Machine-learned estimates follow: all values approximate what the named method would give, and none is a calculation or measurement. Some random noise has been added.

If ML-r2SCAN is used for one Zr atom in an interstitial position at the interface between Gd and Si(001) (remark: an idealized interface), the resulting segregation energy is about -1.6 eV.
At the ML-r2SCAN level, the energy of segregation (dopant at the optimal interface site minus dopant in the semiconductor) for substitutional C at the Rh2Sb (relaxed from COD 7222905)/Si(001) interface (remark: an idealized interface) is -1.0 eV.
The table lists the ML-r2SCAN bulk-to-interface transfer energy (dopant energy at the best interface site minus that in the semiconductor) for N at an interstitial site at the NbS/Si(001) interface (remark: an idealized interface) as about -1.73 eV.
Question: For the Co_i defect with an interstitial Cl atom as its nearest neighbour in β-Ga2O3, what is the complex binding energy (sum of the two neutral formation energies minus that of the neutral pair) in ML-HSE06? Answer: about 3.48 eV.
